Estimated by a model fitted to DFT

formula	system	functional	stabilization energy of the pair in B_Hf(-1) + Si_Hf(0) → B_Hf–Si_Hf(-1) [eV]
polar orthorhombic HfO2	B on Hf's site next to Si on Hf's site	surrogate HSE06	0.92